Estimates for ideal, clean interfaces

[ML-predicted r2SCAN+rVV10] vanadium(110) on top of BaZrN₂(001) (remark: this method failed a lab check: work of separation): work of separation (WoS) = 0.9 J m⁻²
[ML-predicted r2SCAN+rVV10] ditantalum nitride (0001) on top of cubic hafnium oxide (111) (remark: this method failed a lab check: work of separation): work of separation (WoS) = 2.3 J m⁻²
[ML-predicted r2SCAN+rVV10] β-Co(111) on top of platinum manganese (001): work of separation (WoS) = 4.4 J m⁻²
[ML-predicted r2SCAN+rVV10] niobium tetratelluride (100) on top of ruthenium aluminide (100): work of separation (WoS) = 3.1 J m⁻²
[ML-predicted r2SCAN+rVV10] ditungsten carbide (101) on top of ThNi₂(10-10): work of separation (WoS) = 5.2 J m⁻²
[ML-predicted r2SCAN+rVV10] HfRu(111) on top of cobalt disilicide (111): work of separation (WoS) = 4.2 J m⁻²
[ML-predicted r2SCAN+rVV10] niobium diarsenide (001) on top of trivanadium silicide (100): work of separation (WoS) = 4 J m⁻²
[ML-predicted r2SCAN+rVV10] Imma BaAg2(011) on P63/mmc Ti(0001): work of separation (WoS) = 2 J m⁻²
[ML-predicted r2SCAN+rVV10] hexagonal lanthanum(0001) on top of Ba₃P₄(010) (remark: this method failed a lab check: work of separation): work of separation (WoS) = 1.4 J m⁻²
[ML-predicted r2SCAN+rVV10] Pm-3m MgAu(100) on I4/m Ta4N5(001): work of separation (WoS) = 1.8 J m⁻²
[ML-predicted r2SCAN+rVV10] BaNb₄O₆(100) on top of PtCoO₂(01-12): work of separation (WoS) = 3.1 J m⁻²
[ML-predicted r2SCAN+rVV10] rock salt-structured zirconium nitride (001)/zinc(0001) interface (remark: this method has passed no lab check, and failed one on pairs that react): interfacial cleavage energy = 1.7 J m⁻²
[ML-predicted r2SCAN+rVV10] R-3c LaAlO3(01-12) on Cmce Bi2TeO6(010): work of separation (WoS) = 1.9 J m⁻²
[ML-predicted r2SCAN+rVV10] YNi₂(100) on top of calcium cyanamide (01-12) (remark: this method failed a lab check: work of separation): work of separation (WoS) = 1 J m⁻²
[ML-predicted r2SCAN+rVV10] zirconium nitride (100) on top of yttrium hexaboride (110): work of separation (WoS) = 2.3 J m⁻²
[ML-predicted r2SCAN+rVV10] I41/amd Sn(100) on Pnma YCuS2(100) (remark: this method failed a lab check: work of separation): work of separation (WoS) = 0.5 J m⁻²